Please note that all values here are machine-learned estimates of the indicated method's results, not actual calculations or measurements. Some random noise has been added.

The table lists the ML-predicted HSE trapping energy (energy released when the neutral cluster binds one more neutral interstitial) for a vacancy whose nearest neighbours include four Te in Si-I after capturing Hf at an interstitial site as 0.5 eV.
If you need the interstitial trapping energy for an extra Pt atom between lattice sites held at a single In2V defect in Si (remark: all defects neutral), ML-predicted HSE gives 3.1 eV.
Next is a vacancy with two Al on neighbouring lattice sites in Ge (germanium) after capturing the Co_i defect, where ML-predicted HSE puts the interstitial detachment energy (cost of moving the added interstitial far from the cluster, all species neutral) at 2.52 eV.
Density functional theory with ML-predicted HSE puts the neutral-interstitial binding energy for the complex formed when the Zr_i defect joins a vacancy with two Mg on neighbouring lattice sites in diamond cubic Si (Fd-3m) at about 1.9 eV.
Evaluating the total complex binding energy (summed formation energies of the neutral constituents minus that of the neutral cluster) for a vacancy whose nearest neighbours include one C and three Te in diamond cubic silicon with ML-predicted HSE gives 9.45 eV.
Turning to Ca on Si's site next to interstitial Ni in zinc-blende SiGe (F-43m, an ordered alloy), the ML-predicted HSE binding energy (positive if they attract) (between neutral defects) amounts to 2.3 eV.
The ML-predicted HSE number for the binding energy E$_b$ (neutral defects, > 0 is attractive) of a $\mathrm{Sr_{Si}}$-$\mathrm{Co_{i}}$ pair in diamond cubic elemental silicon is about 2.5 eV.
This section concerns a pair made of a cobalt interstitial defect and a substitutional fluorine impurity at the silicon site in zincblende GeSi (an ordered alloy), whose association energy (positive means attraction) for neutral defects in ML-predicted HSE is about 1.9 eV.
For a monovacancy with one Zn and two Mg substituted in its first shell in silicon (remark: all defects neutral), the overall binding energy at the ML-predicted HSE level of theory is 5.3 eV.
In ML-predicted HSE, the pairing energy (energy released on pairing) for neutral defects associated with Sb on Ge's site next to interstitial C in diamond-cubic Ge (Fd-3m) is 0.7 eV.
ML-predicted HSE | the defect in Si (silicon) made by adding one Mn atom in an interstitial position to the vacancy-dopant cluster Be3V | attachment energy (one extra neutral interstitial joining a neutral cluster, positive if bound) | about 2.11 eV
If ML-predicted HSE is used for Mn_Ge–Cd_Ge in zincblende Si0.5Ge0.5 (chemically ordered alloy), the resulting pair binding energy for neutral pair from neutral constituents (> 0 is attractive) is 1.0 eV.
For a system consisting of a substitutional Zr impurity at the Ge site next to a substitutional Bi impurity at the Ge site (ZrGe–BiGe) in zinc-blende Si$_{0.5}$Ge$_{0.5}$ (an ordered alloy), the ML-predicted HSE E$_b$ (neutral pair from neutral constituents, isolated defects minus complex) is 0.6 eV.
Question: For the Fe-Ge pair (Fe_Si–Ge_Si) in diamond cubic Si (Fd-3m), what is the binding energy of the complex for neutral pair from neutral constituents (isolated defects minus complex) in ML-predicted HSE? Answer: 0.35 eV.
Density functional theory with ML-predicted HSE puts the pair binding energy for neutral defects (isolated defects minus complex) for the N_Ge-F_Ge complex in germanium at about 2.1 eV.
The entry for a Be–Fe defect pair (Be_Ge–Fe_Ge) in zinc-blende SiGe (modeled as an ordered alloy) records the ML-predicted HSE binding energy (positive if they attract) (between neutral defects) as 0.2 eV.
